CdSiO3 (space group R-3), (11-20) surface, from the bulk band edges
functional: ML-r2SCAN
valence band maximum below the vacuum level: 7.42 eV

Ba3ScAuS8 (space group Imma), (101) surface, from the bulk band edges
functional: ML-r2SCAN
valence band maximum below the vacuum level: 4.46 eV